Surrogate-model predictions

When a film of hexagonal Ti<sub>2</sub>InN(0001) on orthorhombic FeAs<sub>2</sub>(001) is calculated with surrogate r²SCAN+rVV10 (remark: this method failed a lab check: work of separation), the work of separation W<sub>sep</sub> is 4.61 J/m². When a film of cubic PrMg(111) on cubic ZrO<sub>2</sub>(111) is calculated with surrogate r²SCAN+rVV10 (remark: this method failed a lab check: work of separation), the work of separation W<sub>sep</sub> is 1.15 J/m². We ran surrogate r²SCAN+rVV10 on a film of cubic YMg(100) on cubic LuN(100) (remark: this method failed a lab check: work of separation) and found that its work of separation W<sub>sep</sub> is 1.44 J/m². We ran surrogate r²SCAN+rVV10 on Pb(111) on Li3PO4(010) (lithiophosphate structure) (remark: this method failed a lab check: a work of adhesion's change between two substrates) and found that its work of separation W<sub>sep</sub> is 0.35 J/m².